# Approximate values from a learned model for known or invented materials (not simulated directly)

Calculations on a film of RhGe on 4H-SiC(0001) with ML-r2SCAN with HSE06 band edges (remark: this method failed a lab check) yield a Schottky barrier to the conduction band of 1.55 eV.

With ML-r2SCAN with HSE06 band edges, we obtain for Zr5Pb3 on ZnTe(001) (remark: this method failed a lab check) a Schottky barrier to the conduction band of 1.02 eV.

With ML-r2SCAN with HSE06 band edges, we obtain for a film of Hf2Cu on AlN(000-1) (remark: this method failed a lab check) a Schottky barrier to the conduction band of 1.15 eV.

Calculations on a film of RhAs on AlN(0001) with ML-r2SCAN with HSE06 band edges (remark: this method failed a lab check) yield a Schottky barrier to the conduction band of 2.35 eV.

Calculations on a film of ErBi on Si(111), with Sr segregated at the interface with ML-r2SCAN with HSE06 band edges (remark: this method failed a lab check; 4f levels left out) yield a Schottky barrier to the conduction band of 0.47 eV.

Calculations on a film of Mo3Si on AlGaN2(0001) with ML-r2SCAN with HSE06 band edges (remark: this method failed a lab check) yield a Schottky barrier to the conduction band of 1.60 eV.

Calculations on V2Ga5 on O-terminated diamond(001) with ML-r2SCAN with HSE06 band edges (remark: this method failed a lab check) yield a Schottky barrier to the conduction band of 3.30 eV.

With ML-r2SCAN with HSE06 band edges, we obtain for a film of ScSi on AlN(000-1) (remark: this method failed a lab check) a Schottky barrier to the conduction band of 2.54 eV.

Calculations on a film of V2B3 on CdZnTe2(001) with ML-r2SCAN with HSE06 band edges (remark: this method failed a lab check) yield a Schottky barrier to the conduction band of 0.78 eV.

With ML-r2SCAN with HSE06 band edges, we obtain for a film of VRh on SiGe(100) (remark: this method failed a lab check) a Schottky barrier to the conduction band of 0.70 eV.

With ML-r2SCAN with HSE06 band edges, we obtain for a film of ScPd3 on GaN(000-1) (remark: this method failed a lab check) a Schottky barrier to the conduction band of 0.44 eV.

Calculations on a film of PtBi on GaN(000-1) with ML-r2SCAN with HSE06 band edges (remark: this method failed a lab check) yield a Schottky barrier to the conduction band of 2.11 eV.

Calculations on TiPdGe on ZnTe(001) with ML-r2SCAN with HSE06 band edges (remark: this method failed a lab check) yield a Schottky barrier to the conduction band of 1.22 eV.

Calculations on a film of ScRu on Si(100), with Pd segregated at the interface with ML-r2SCAN with HSE06 band edges (remark: this method failed a lab check) yield a Schottky barrier to the conduction band of 0.38 eV.

Calculations on Mo3Os on 3C-SiC(001) with ML-r2SCAN with HSE06 band edges (remark: this method failed a lab check) yield a Schottky barrier to the conduction band of 0.54 eV.

With ML-r2SCAN with HSE06 band edges, we obtain for BeCu on AlGaN2(0001) (remark: this method failed a lab check) a Schottky barrier to the conduction band of 1.21 eV.

Calculations on a film of VP4 on InP(110) with ML-r2SCAN with HSE06 band edges (remark: this method failed a lab check) yield a Schottky barrier to the conduction band of 0.30 eV.

Calculations on a film of TaB on 4H-SiC(0001) with ML-r2SCAN with HSE06 band edges (remark: this method failed a lab check) yield a Schottky barrier to the conduction band of 1.34 eV.

Calculations on a film of Sc3RuC4 on Si(110) with ML-r2SCAN with HSE06 band edges (remark: this method failed a lab check) yield a Schottky barrier to the conduction band of 0.41 eV.

Calculations on a film of Y2Au on 4H-SiC(0001) with ML-r2SCAN with HSE06 band edges (remark: this method failed a lab check) yield a Schottky barrier to the conduction band of 1.21 eV.

Calculations on a film of Sc3RuC4 on O-terminated diamond(111) with ML-r2SCAN with HSE06 band edges (remark: this method failed a lab check) yield a Schottky barrier to the conduction band of 3.89 eV.

With ML-r2SCAN with HSE06 band edges, we obtain for HfB2 on GaN(000-1) (remark: this method failed a lab check) a Schottky barrier to the conduction band of 0.44 eV.

With ML-r2SCAN with HSE06 band edges, we obtain for a film of NiSi on α-Ga2O3(0001) (remark: this method failed a lab check) a Schottky barrier to the conduction band of 0.44 eV.

Calculations on MoB on Ge(110) with ML-r2SCAN with HSE06 band edges (remark: this method failed a lab check) yield a Schottky barrier to the conduction band of 0.49 eV.

With ML-r2SCAN with HSE06 band edges, we obtain for ZrSi2 on c-BN(001) (remark: this method failed a lab check) a Schottky barrier to the conduction band of 3.22 eV.

With ML-r2SCAN with HSE06 band edges, we obtain for a film of TiAl on 6H-SiC(0001) (remark: this method failed a lab check) a Schottky barrier to the conduction band of 0.67 eV.

Calculations on a film of Hf5Si3 on Si(111), with Pt segregated at the interface with ML-r2SCAN with HSE06 band edges (remark: this method failed a lab check) yield a Schottky barrier to the conduction band of 0.51 eV.

With ML-r2SCAN with HSE06 band edges, we obtain for ErBi on β-Ga2O3(-201) (remark: this method failed a lab check; 4f levels left out) a Schottky barrier to the conduction band of -0.20 eV.

With ML-r2SCAN with HSE06 band edges, we obtain for a film of Ti2N on ZnS(001) (remark: this method failed a lab check) a Schottky barrier to the conduction band of 1.09 eV.

Calculations on a film of ZrGe on InP(100) with ML-r2SCAN with HSE06 band edges (remark: this method failed a lab check) yield a Schottky barrier to the conduction band of 0.31 eV.

Calculations on a film of La3Sn7 on H-terminated diamond(100) with ML-r2SCAN with HSE06 band edges (remark: this method failed a lab check) yield a Schottky barrier to the conduction band of 4.09 eV.

Calculations on a film of Zr5Pb3 on diamond(110) with ML-r2SCAN with HSE06 band edges (remark: this method failed a lab check) yield a Schottky barrier to the conduction band of 4.26 eV.